Machine-learning estimates, not calculations

{"compound": "monoclinic ZrO2", "system": "one Fe atom in place of a host Zr atom paired with the Ba_Zr substitutional defect at nearest-neighbour distance", "method": "ML-predicted HSE06", "remark": "shallow levels aren't counted", "-3/-4 level relative to the VBM [eV]": 3.85}
{"compound": "monoclinic Ga2O3", "system": "C atom occupying an O site next to Na in place of one Ga atom", "method": "ML-estimated HSE06", "remark": "shallow levels aren't counted", "position of the +4/+2 level above the VBM [eV]": 2.31}
{"compound": "corundum (Al2O3)", "system": "Cl on O's site next to Ge on Al's site", "method": "ML-predicted HSE06", "remark": "shallow levels aren't counted", "energy of the -1/-2 transition above the valence band top [eV]": 7.34}
{"compound": "polar orthorhombic HfO2", "space_group": "Pca21", "system": "vacancy of Hf next to interstitial O", "method": "surrogate HSE06", "remark": "shallow levels aren't counted", "position of the -2/-4 level above the VBM [eV]": 2.31}
{"compound": "3C-SiC", "space_group": "F-43m", "system": "Al substituting for C directly beside Ge on the C sublattice", "method": "ML-estimated HSE06", "remark": "shallow levels aren't counted", "+1/0 level, VBM-referenced [eV]": 1.15}
{"compound": "bixbyite In2O3", "space_group": "Ia-3", "system": "single Mo atom replacing In and one Al atom in place of a host In atom on neighbouring sites", "method": "ML-estimated HSE06", "remark": "shallow levels aren't counted", "transition level above valence band (+2/+1) [eV]": 2.43}
{"compound": "bulk hexagonal BN", "system": "C_B-Cr_i complex", "method": "surrogate HSE06", "remark": "shallow levels aren't counted", "E(+3/+2) − E_VBM [eV]": 0.45}
{"compound": "rutile GeO2", "space_group": "P42/mnm", "system": "extra, interstitial H atom beside La on the Ge site", "method": "ML-predicted HSE06", "remark": "shallow levels aren't counted", "ε(+1/0) above the valence band maximum [eV]": 0.56}